compound & symmetry & theory & estimated bandgap [eV] \\
\hline
rhombohedral PaHCl2 & R3m & ML-HSE & 0.5 \\